Predictions of a model fitted to DFT for real and hypothetical materials (not calculations):

Calculations on hexagonal PdSmSb in P6₃/mmc, #194 with ML-PBEsol with spin–orbit coupling yield a room-temperature resistivity of 54 micro-ohm cm.
With ML-DFT (r2SCAN), we obtain for hexagonal Ni₂Fe₃Si₃ in P6₃/mcm, #193 a room-temperature resistivity of 56 micro-ohm cm.
With ML-DFT (r2SCAN), we obtain for orthorhombic RuZrSc₂ in Cmcm, #63 a room-temperature resistivity of 84 micro-ohm cm.
With ML-DFT (r2SCAN), we obtain for Sc6TeS2 in P21/c a room-temperature resistivity of 185 micro-ohm cm.
Calculations on tetragonal Al₇Ti₉Ba₇N₁₄ in P4/mmm, #123 with ML-DFT (r2SCAN) yield a room-temperature resistivity of 56 micro-ohm cm.
With ML-DFT-PBEsol, we obtain for hexagonal CuNiY in P6̄2m, #189 a room-temperature resistivity of 27.1 micro-ohm cm.
With ML-DFT (r2SCAN), we obtain for hexagonal Ti₂Hf₂GeC₃ in P6₃/mmc, #194 a room-temperature resistivity of 21.9 micro-ohm cm.
Calculations on hexagonal ordered DyCuSb₀.₄P₀.₆ in P6₃/mmc, #194 with ML-DFT (r2SCAN) yield a room-temperature resistivity of 45.0 micro-ohm cm.
With ML-DFT-PBEsol, we obtain for tetragonal ordered In₀.₅Ga₀.₅FeSb₂ in P4/mmm, #123 a room-temperature resistivity of 58 micro-ohm cm.
With ML-DFT-PBEsol, we obtain for orthorhombic OsNb₂C in Cmcm, #63 a room-temperature resistivity of 30.4 micro-ohm cm.
With ML-DFT-PBEsol, we obtain for Nb5Mo4Ni in P4/mmm a room-temperature resistivity of 21.0 micro-ohm cm.
Calculations on Ba4CaAg in C2/c with ML-DFT (r2SCAN) yield a room-temperature resistivity of 105 micro-ohm cm.
Calculations on DyMg2Rh3 in P-3m1 with ML-DFT (r2SCAN) yield a room-temperature resistivity of 6.1 micro-ohm cm.
Calculations on cubic PtP₃ in Im3̄, #204 with ML-DFT-PBEsol yield a room-temperature resistivity of 87 micro-ohm cm.
Calculations on tetragonal CdLa₂Si₂ in P4/mbm, #127 with ML-DFT-PBEsol yield a room-temperature resistivity of 67 micro-ohm cm.
Calculations on orthorhombic CrB₂Ru₇C₁₄ in Pnnm, #58 with ML-DFT (r2SCAN) yield a room-temperature resistivity of 26.3 micro-ohm cm.